Q: What does ML-r2SCAN+rVV10 give for monoclinic LiO4PbV (P2_1/m)?
A: The electron effective mass is 2.68 m_e.

Task: estimate the ML-r2SCAN+rVV10 result for an orthorhombic CaNb2O4 (100)/cubic SrZrO3 (110) junction, coincidence cell 2 (remark: this method failed a lab check).
Answer: work of separation 1.32 J/m²

Q: What does ML-r2SCAN+rVV10 give for trigonal In2Ra4S5Se5Tm2 (P3)?
A: The hole mass is 1.17 m_e.

Q: What does ML-r2SCAN with HSE06 band edges give for the PtIn2/O-terminated diamond (001) interface (remark: this method failed a lab check)?
A: The electron barrier is 3.28 eV.

Task: estimate the ML-r²SCAN result for the (001) surface of tetragonal IrPt12Rh3 (P4/mmm).
Answer: work function 5.37 eV

Task: estimate the ML-r²SCAN result for Sn/Th site exchange in hexagonal N2SnTh (P6_3/mmc) (charge: 0).
Answer: energy to exchange two nearby atoms 2.50 eV

Task: estimate the ML-r2SCAN with HSE06 band edges result for V3Pd on ZnSe(110) (remark: this method failed a lab check).
Answer: electron barrier 0.76 eV

Task: estimate the ML-r2SCAN with HSE06 band edges result for TaNi2Ga on AlN(000-1) (remark: this method failed a lab check).
Answer: electron barrier 2.66 eV

Q: What does ML-r²SCAN give for orthorhombic Au2Cd3O6 (Cccm)?
A: The predicted band gap is 1.11 eV.

Task: estimate the ML-DD-RSH-CAM result for F substituting for S (F_S) in monoclinic CuPt2S4 (P2/m) (remark: further charges may be stable).
Answer: transition level above valence band (+1/0) 0.73 eV

Q: What does ML-r²SCAN give for hexagonal Al3Ru2Sn3Zn (P-62m)?
A: The plasma frequency is 3.64 eV.

Task: estimate the ML-r²SCAN result for a neutral S vacancy in Bi2CS (P63/mmc) (S-rich).
Answer: formation energy 1.79 eV

Q: What does ML-r2SCAN with HSE06's shift give for amorphous Ti77Ni20Si3 oxide (remark: a learned potential made the glass; this method failed a lab check)?
A: The predicted Tauc gap is 3.96 eV.

Task: estimate the ML-r²SCAN result for rhombohedral GdNO3 (R-3).
Answer: electron effective mass 8.8 m_e

Task: estimate the ML-r²SCAN result for the (210) surface of InSb2 (Cmce).
Answer: surface energy 0.31 J/m2

Q: What does ML-r²SCAN give for monoclinic Ba2NbO6Tm (P2_1/c)?
A: The static dielectric constant is 39.6.